Machine-learning estimates, not calculations

AgInS2(110) grown on ZnSnP2(110) by estimated r2SCAN+rVV10 → W_sep 1.5 J/m^2